Surrogate-model predictions

Crystal & Symmetry & System & Method & Remark & Result \\
\hline
3C-SiC & - & interstitial Cu next to interstitial H & surrogate HSE06 & shallow levels aren't counted & distance of the +2/0 level below the conduction band 1.13 eV \\
In2O3 & Ia-3 & interstitial Ga atoms, q = +1, bixbyite & estimated r2SCAN & - & migration enthalpy 1.25 eV \\
2H-AlN & - & interstitial Fe immediately neighbouring Zr substituting for Al & ML-predicted HSE06 & shallow levels aren't counted & energy of the +2/+1 transition above the valence band top 2.54 eV \\
anatase TiO2 & I41/amd & phosphorus at an oxygen site beside calcium replacing a titanium atom & ML-estimated HSE06 & - & binding energy (positive if they attract) (Ca_Ti(-2) + P_O(-1) → Ca_Ti–P_O(-3)) -0.44 eV \\
β-Si3N4 & - & Fe_Si substitutional defect and Mg occupying one Si site on neighbouring sites & ML-estimated HSE06 & shallow levels aren't counted & thermodynamic charge transition level (-1/-2) from the valence band 1.59 eV \\
diamond cubic Si & Fd-3m & Re replacing a Si atom paired with Zn in place of one Si atom & ML-HSE06 & - & fixed-charge binding energy for Re_Si(+1) + Zn_Si(-1) → Re_Si–Zn_Si(0) 2.19 eV \\
monoclinic HfO2 & P21/c & complex of Mg in place of one Hf atom and interstitial Be & ML-estimated HSE06 & - & fixed-charge binding energy (q = 0) 1.91 eV \\
β-Ga2O3 & - & nearest-neighbor pair of substitutional Sn on the Ga sublattice and P substituting for Ga & estimated HSE06 & - & binding energy (positive if they attract) (P_Ga(0) + Sn_Ga(+1) → P_Ga–Sn_Ga(+1)) 0.24 eV \\